ML estimates for materials that may not exist.

Calculations on TiAlSbO6 (C2/c, No. 15) with ML-HSE yield a high-frequency relative permittivity of 4.4.